Estimated by a model fitted to DFT

estimated hybrid DFT (HSE06) gives K on Hf's site next to Lu on Hf's site in monoclinic HfO2 in P21/c (remark: shallow levels aren't counted) a (+/0) CTL above the VBM of 0.5 eV. ML-estimated hybrid DFT (HSE06) gives Be on In's site next to Mg on In's site in bixbyite In2O3 in Ia-3 an association energy (Fermi energy at the conduction band edge, energy released on pairing) of -0.33 eV. ML-estimated DFT (r2SCAN) predicts that Ge migration by the interstitial mechanism in BeO in P63mc (wurtzite, charge +2) has a migration barrier of 1.67 eV. ML-predicted hybrid DFT (HSE06) gives an interstitial Cu atom neighboring a substitutional Ti impurity at the Hf site in monoclinic ZrHfO$_4$ in Pc (ordered alloy) an association energy (neutral pair from neutral constituents, energy released on pairing) of 1.97 eV. ML-hybrid DFT (HSE06) gives a substitutional Sr impurity at the Mg site neighboring a substitutional Ge impurity at the Mg site in B1 MgO an association energy (Ge$_{Mg}$ (q = -2) + Sr$_{Mg}$ (q = 0) -> (Ge$_{Mg}$-Sr$_{Mg}$) (q = -2), energy released on pairing) of 0.39 eV. surrogate hybrid DFT (HSE06) predicts that an interstitial Co atom neighboring a substitutional Zn impurity at the Al site in corundum (Al$_2$O$_3$) (remark: shallow levels aren't counted) has a (+/0) CTL above the VBM of 3.85 eV. ML-estimated hybrid DFT (HSE06) gives an interstitial Li atom neighboring an interstitial K atom in cubic BN in F-43m an association energy (neutral pair from neutral constituents, energy released on pairing) of 2.24 eV. ML-hybrid DFT (HSE06) predicts that a substitutional Na impurity at the W site neighboring a substitutional F impurity at the Se site in 2H-WSe$_2$ (remark: shallow levels aren't counted) has a (2-/3-) CTL above the VBM of 1.16 eV. ML-DFT (r2SCAN) predicts that V$_{Zn}$-mediated Li$_{Zn}$ diffusion in zinc blende ZnS in F-43m (triply negative) has a migration barrier of 1.18 eV. ML-hybrid DFT (HSE06) gives a substitutional Si impurity at the In site neighboring a substitutional Nb impurity at the In site in zinc blende InP (remark: shallow levels aren't counted) a (3+/2+) CTL above the VBM of 0.46 eV. estimated hybrid DFT (HSE06) predicts that an interstitial K atom neighboring a substitutional Y impurity at the Si site in low quartz (SiO$_2$) (remark: shallow levels aren't counted) has a (0/2-) CTL below the CBM of 0.47 eV. surrogate hybrid DFT (HSE06) gives a substitutional Li impurity at the Sc site neighboring a substitutional La impurity at the Sc site in cubic Sc$_2$O$_3$ an association energy (La$_{Sc}$ (q = 0) + Li$_{Sc}$ (q = 0) -> (La$_{Sc}$-Li$_{Sc}$) (q = 0), energy released on pairing) of 0.83 eV. ML-hybrid DFT (HSE06) gives an interstitial vanadium atom neighboring substitutional As in cubic diamond (C) an association energy (As$_{C}$ (q = +1) + vanadium$_{i}$ (q = +2) -> (As$_{C}$-vanadium$_{i}$) (q = +3), energy released on pairing) of -1.58 eV. ML-DFT (r2SCAN) gives Sc$_{i}$ migration in monoclinic ZrO$_2$ in P2$_1$/c (triply positive) a migration barrier of 2.06 eV. ML-predicted hybrid DFT (HSE06) predicts that a substitutional Si impurity at the Sn site neighboring O on the Sn site in alpha-SnO in P4/nmm has an association energy (Fermi energy at the valence band edge, energy released on pairing) of 0.23 eV. estimated hybrid DFT (HSE06) predicts that an interstitial Cu atom neighboring a substitutional Li impurity at the Ga site in wurtzite GaN has an association energy (Li$_{Ga}$ (q = -2) + Cu$_{i}$ (q = +1) -> (Li$_{Ga}$-Cu$_{i}$) (q = -1), energy released on pairing) of 2.32 eV.